ML estimates:

Q: What does ML-r²SCAN+rVV10 give for Mg2ZnAs9 (Im-3)?
A: The formation energy is -0.1 eV/atom.

Q: What does ML-DFT (r2SCAN) give for Ba2ZnO2F2 (I4/mmm)?
A: The valence-band hole effective mass is 0.7 m0.

Q: What does ML-DFT (r2SCAN) give for K5Cr4O14F (P-1)?
A: The predicted band-gap energy is 3.0 eV.

Q: What does ML-HSE06 with spin–orbit coupling give for GaP1−xSbx (x = 0.6875)/In0.8125Al0.1875As0.25P0.75, pseudomorphic on InP(001) (remark: this method failed a lab check)?
A: The Ec(In0.8125Al0.1875As0.25P0.75) - Ec(GaP0.3125Sb0.6875) is -0.3 eV.

Task: estimate the ML-r²SCAN with HSE06 band edges result for the α-Ga2O3(0001)/Hf2Au interface (remark: this method failed a lab check).
Answer: n-SBH -0.1 eV

Task: estimate the ML-DFT (r2SCAN) result for the (101) surface of RbMgO2 (I-42d).
Answer: valence band maximum below the vacuum level 2.8 eV

Q: What does ML-DFT (r2SCAN) give for Sr4CaLa5C24 (I4/mcm)?
A: The bulk modulus is 91 GPa.

Task: estimate the ML-r²SCAN+rVV10 with HSE06 band edges result for hexagonal Ho(10-10) deposited on cubic In2O3(110) (remark: this method failed a lab check; 4f levels left out).
Answer: n-SBH -0.6 eV

Task: estimate the ML-DFT (r2SCAN) result for LiPr2Ni2 (Cmmm).
Answer: formation energy -0.2 eV/atom

Q: What does ML-r²SCAN+rVV10 give for amorphous Si88Al7Ba5 oxynitride with 69% N (remark: a learned potential made the glass)?
A: The formation energy per atom (E_form) is -1.6 eV/atom.

Q: What does ML-hybrid DFT (HSE06) give for Th3CuGeSe7 (P63)?
A: The electronic dielectric constant is 9.

Q: What does ML-DFT (r2SCAN) give for amorphous B42Si34Al24 oxide (remark: a learned potential made the glass)?
A: The static relative permittivity εr is 4.3.

Q: What does ML-r²SCAN+rVV10 with HSE06 band edges give for body-centered cubic Mo(100) deposited on cubic RbI(100) (remark: this method failed a lab check)?
A: The n-SBH is 0.7 eV.

Task: estimate the ML-r²SCAN with HSE06 band edges result for the AlN(0001)/Ag3Sb interface (remark: this method failed a lab check).
Answer: n-SBH 2.0 eV

Q: What does ML-DFT (r2SCAN) give for the Ga2AsP(110)/Mg interface?
A: The specific interfacial energy is -0.1 J m-2.

Task: estimate the ML-DD-RSH-CAM result for Mg_{In} in InAl2As3 (Cc) (remark: further charges may be stable).
Answer: (-/0) CTL above the VBM 0.0 eV